| Formula | Symmetry | Functional | Result |
|---|---|---|---|
| H18C14N2O | P2_1 | ML-r2SCAN+rVV10 | hole mass 10 m_e |
| Y2PtSe4 | Pbam | ML-r2SCAN+rVV10 | hole mass 0.8 m_e |
| rhombohedral C3H9In | - | ML-r2SCAN+rVV10 | hole mass 5 m_e |
| Y2ZnF8 | P2_1/c | ML-r²SCAN | hole mass 9 m_e |
| KTb2CuS4 | Cmcm | ML-r2SCAN+rVV10 | hole mass 1.0 m_e |
| WF4 | P1 | ML-r2SCAN+U+rVV10 | hole mass 10 m_e |
| Cd4HgSe5 | R3m | ML-r2SCAN, averaged at 300 K, over all directions | avg. m_h* 0.8 m_e |
| Li6CoO4 | P4_2/nmc | ML-r2SCAN+U+rVV10 | hole mass 8 m_e |